# Machine-learning estimates for materials that may not exist

[ML-r2SCAN] SrMnCuAs2 in #99: plasma frequency = 3.15 eV
[ML-PBEsol] AuPd3(112) surface in #139: WF = 5.35 eV